Surrogate-model predictions

| formula | method | remark | work of separation [J/m²] |
|---|---|---|---|
| I4/mmm In(101) on R-3m NaN3(11-20) | ML-r2SCAN+rVV10 | this method failed a lab check: work of separation | 0.3 |
| antifluorite Rh2P(110) covered by orthorhombic perovskite SrNbO3(010) | ML-r2SCAN+rVV10 | - | 2.2 |
| TiO2(101) (I4_1/amd) covered by hexagonal close-packed Lu(10-10) | ML-r2SCAN+rVV10 | this method failed a lab check: work of separation | 2.9 |
| rhombohedral SrCN2(01-12) covered by body-centered tetragonal Pa(110) | ML-r2SCAN+rVV10 | this method failed a lab check: work of separation | 1.3 |
| R-3m RbDyS2(10-11) on Pnma SrCaSi(101) | ML-r2SCAN+rVV10 | - | 1 |
| body-centered cubic Ta(110) covered by ζ-Fe2N-type V2C(010) | ML-r2SCAN+rVV10 | - | 5.3 |
| full-Heusler Co2FeGa(100) covered by MgCu2-type NdPt2(110) | ML-r2SCAN+rVV10 | - | 3.5 |
| α-B6O(10-11) covered by D03 LaMg3(111) | ML-r2SCAN+rVV10 | this method failed a lab check: work of separation | 3.7 |
| antifluorite Rh2P(111) covered by face-centered cubic Al(100) | ML-r2SCAN+rVV10 | - | 3.1 |
| 3C-Ag(100) covered by rutile-type RuO2(100) | ML-r2SCAN+rVV10 | - | 1.3 |
| hexagonal Mg(0001) covered by tetragonal Zr3Si(100) | ML-r2SCAN+rVV10 | - | 2.1 |
| tetragonal CuInS2(101) covered by cubic Mo3Si(110) | ML-r2SCAN+rVV10 | this method failed a lab check: work of separation | 3 |
| tetragonal Zr3GeO8(101) covered by tetragonal Ca4Sb2O(001) | ML-r2SCAN+rVV10 | - | 1.6 |
| face-centered cubic Th(111) covered by orthorhombic Cr3C2(001) | ML-r2SCAN+rVV10 | - | 3.6 |
| trigonal SrZn2P2(0001) covered by CaF2-type NiSi2(110) | ML-r2SCAN+rVV10 | this method failed a lab check: work of separation | 0.9 |
| Im-3m Cr(111) on Ibam V6Si5(110) | ML-r2SCAN+rVV10 | - | 4.1 |
| hexagonal Zr(0001) covered by cubic V3Sb(100) | ML-r2SCAN+rVV10 | - | 3.6 |
| hexagonal Zr(10-11) covered by rhombohedral Ni3Se2(10-11) | ML-r2SCAN+rVV10 | - | 3.2 |
| Im-3m Nb(110) on P21/m TaSe3(10-1) | ML-r2SCAN+rVV10 | - | 2.4 |
| body-centered cubic W(110) covered by tetragonal Nb3B2(111) | ML-r2SCAN+rVV10 | - | 5.4 |
| cubic HfO2(110) covered by monoclinic CuAl(11-2) | ML-r2SCAN+rVV10 | this method failed a lab check: work of separation | 1.5 |
| I4/mmm TaNi2(112) on Fm-3m DyH2(111) | ML-r2SCAN+rVV10 | - | 2.7 |
| Fd-3m NdPt2(110) on Pm-3m K3OI(100) | ML-r2SCAN+rVV10 | this method failed a lab check: work of separation | 1.5 |
| orthorhombic Rb2Se3(010) covered by A15 W(100) | ML-r2SCAN+rVV10 | this method failed a lab check: work of separation | 1.8 |
| I41/amd ScVO4(101) on P42/mnm MgF2(110) | ML-r2SCAN+rVV10 | - | 0.7 |
| R-3m KTbS2(10-14) on Pa-3 PtAs2(110) | ML-r2SCAN+rVV10 | - | 0.7 |
| rhombohedral MgCN2(01-12) covered by orthorhombic Nb2C(100) | ML-r2SCAN+rVV10 | this method failed a lab check: work of separation | 1.3 |
| cubic SrO(100) covered by rhombohedral GeSb2Te4(0001) | ML-r2SCAN+rVV10 | - | 0.4 |
| cubic K2SiF6(111) covered by hexagonal Mg(0001) | ML-r2SCAN+rVV10 | this method failed a lab check: work of separation | 0.1 |
| PbFCl-type LaSF(101) covered by cubic CaS(100) | ML-r2SCAN+rVV10 | - | 0.9 |
| cubic Ge(111) covered by cubic ZrC(100) | ML-r2SCAN+rVV10 | this method failed a lab check: work of separation | 2.1 |
| Sr(001) on Sr-ended SrMoO3(001) (cubic perovskite structure) | ML-r2SCAN+rVV10 | this method has passed no lab check, and failed one on pairs that react | 0.7 |